Estimates, from a fitted model

# ML-estimated dielectric constant; ML-estimated band gap [electron volts]
NbS2F (Pm-3m) | 36 1.34
Ba$_{0.88}$Ca$_{0.12}$ZrO$_{3}$ | 53 4.91
CsO$_{8}$P$_{2}$Ta | 12 4.61
CuMnO$_{7}$P$_{2}$ | 9 2.39
Ag$_{2}$I$_{3}$Rb (Pnma, No. 62) | 6.8 3.24
DyNbO$_{6}$Zr | 25 4.12
Ce$_{2}$CoO$_{4}$ | 23 2.46
NiO$_{7}$Sn$_{2}$Sr$_{2}$ | 13 3.23
Eu$_{6}$Nb$_{4}$O$_{24}$PbSr$_{4}$ | 31 3.31
Cl$_{3}$Eu$_{2}$O$_{6}$Sb$_{2}$Tb | 14 2.31
Ba$_{2}$Ge$_{2}$MnO$_{7}$ | 10 3.64
Tl$_{0.3}$Cs$_{0.7}$Cl | 11 4.83
BaCr$_{2}$Cs$_{2}$O$_{8}$ | 10 2.81
Ba$_{0.63}$TiSr$_{0.37}$O$_{3}$ | 586 3.38
BiErO$_{3}$ | 32 2.90
O$_{4}$TeZn (P4$_{2}$/mnm, No. 136) | 12 3.34
Br$_{2}$OSe | 6.1 3.36
GeO$_{5}$SnSr | 14 4.26
Ca2PrTaO6 (C2/m) | 29 4.46
Ba3O4 | 20 3.10
K$_{0.4}$Na$_{1.6}$SeO$_{4}$ | 6.5 4.82
Zn$_{0.98}$Sc$_{0.02}$O | 8 3.33
O$_{8}$Sb$_{2}$ZnZr (P2/c, No. 13) | 15 3.90
Sr4YB3O10 | 10 6.01
AlMn2TaO6 | 19 3.41
B$_{3}$Cd$_{4}$DyO$_{10}$ (Cm, No. 8) | 12 3.73
Ce2GeSeO4 | 15 2.51
Sb$_{2}$Se$_{0.9}$S$_{2.1}$O$_{9}$ (P2$_{1}$/c, No. 14) | 15 3.83
O$_{10}$SiSn$_{2}$Sr$_{4}$ | 16 4.40
Ba$_{3}$Nb$_{3}$NdO$_{12}$ | 43 4.04
ZnGeTeO6 | 12 3.91
Rb6Ta2Mn2Ag2O11 | 13 2.72